Q: What does ML-r²SCAN+rVV10 give for Ge3SiTe4 (R3m) (remark: without LO-TO splitting)?
A: The highest zone-center phonon frequency is 221 cm-1.

Q: What does ML-r²SCAN+rVV10 give for P2O7 (P21/c) (remark: without LO-TO splitting)?
A: The highest zone-center phonon frequency is 1497 cm-1.